At the ML-r2SCAN+rVV10 level, a-Te$_{65}$Sb$_{30}$Sr$_5$ (remark: a learned potential made the glass) shows a Young's modulus of 21.2 GPa.